Surrogate-model predictions

Imm2 Cu2SnTe3(010) on I-42d AgInSe2(110) by estimated r2SCAN+rVV10 (remark: this method failed a lab check: work of separation) -> work of separation W_sep 0.8 J m-2
hexagonal Ta2AlC(0001)/cubic LaB6(111) by estimated r2SCAN+rVV10 -> work of separation W_sep 4.3 J m-2
anti-ThCr2Si2-type La2BiO2(101)/β-PbF2(111) by estimated r2SCAN+rVV10 (remark: this method failed a lab check: work of separation) -> work of separation W_sep 1.2 J m-2
hexagonal WN(10-10)/bcc Cr(100) by estimated r2SCAN+rVV10 -> work of separation W_sep 3.8 J m-2
P21/m HfSe3(001) on F-43m ZrCoBi(110) by estimated r2SCAN+rVV10 -> work of separation W_sep 1.3 J m-2
β-Mo2N(001)/α-Pt2Si(100) by estimated r2SCAN+rVV10 -> work of separation W_sep 2.9 J m-2
cubic LiZn(111)/cubic VH2(110) by estimated r2SCAN+rVV10 -> work of separation W_sep 1.7 J m-2
L12 CuAu3(100)/tetragonal ZnGeAs2(100) by estimated r2SCAN+rVV10 (remark: this method failed a lab check: work of separation) -> work of separation W_sep 1.8 J m-2
P-6m2 TaN(10-10) on P4/mmm TiAl(110) by estimated r2SCAN+rVV10 -> work of separation W_sep 3.2 J m-2
δ-NbN(100)/tetragonal PrOBr(001) by estimated r2SCAN+rVV10 (remark: this method failed a lab check: work of separation) -> work of separation W_sep 0.4 J m-2
cubic ScAl3(111)/cubic YZn(110) by estimated r2SCAN+rVV10 -> work of separation W_sep 2.4 J m-2
trigonal AlPO4(10-10)/hexagonal BaNiO3(10-10) by estimated r2SCAN+rVV10 -> work of separation W_sep 1 J m-2
orthorhombic Cu3Sn(100)/trigonal CaMg2Sb2(0001) by estimated r2SCAN+rVV10 (remark: this method failed a lab check: work of separation) -> work of separation W_sep 1 J m-2
Pm-3m MgPd(111) on I4/m Hf5Te4(110) by estimated r2SCAN+rVV10 -> work of separation W_sep 1.7 J m-2
cubic Cu3VS4(110)/tetragonal TlAlF4(001) by estimated r2SCAN+rVV10 -> work of separation W_sep 0.4 J m-2
Fe(110) coating on TiSi(210) by estimated r2SCAN+rVV10 (remark: this method has passed no lab check, and failed one on pairs that react) -> work of separation W_sep 4.1 J m-2